A fitted model's guesses (not first-principles results).

With ML-r2SCAN, we obtain for Sr15Mg2In4Au2F (P63/mmc) an estimated band gap of 0.00 eV.
Calculations on P$\bar{4}$3m Cu$_3$NbSe$_4$(110) with a Fm$\bar{3}$m SrS(100) overlayer, lattice match 2 with ML-r2SCAN+rVV10 (remark: this method failed a lab check) yield a work of separation of 0.72 J/m².
With ML-r2SCAN+U, we obtain for Ni9V2O12 (C2/m) a mean electron effective mass of 8.5 m_e.
Calculations on Y2Pt5Ga (I4mm) with ML-r2SCAN yield a plasma energy in r2SCAN of 3.44 eV.
Calculations on monoclinic Sr$_9$Fe$_2$N$_8$ (C2/m) with ML-r2SCAN yield a mean electron effective mass of 3.1 m_e.
Calculations on Fe on Zn's site in ZnAl10O16 (R3m) with ML-r2SCAN with HSE06 band edges (remark: further charges may be stable) yield a transition level above valence band (0/-1) of 5.89 eV.
With ML-r2SCAN with HSE06 band edges, we obtain for MgRh on top of InGaAs$_2$(001) (remark: this method failed a lab check) an electron barrier of -0.07 eV.
Calculations on the Pt$_3$Sn(111)/SrMoO$_4$(001) (scheelite type) interface with ML-r2SCAN+rVV10 (remark: this method failed a lab check) yield a work of separation of 0.59 J/m².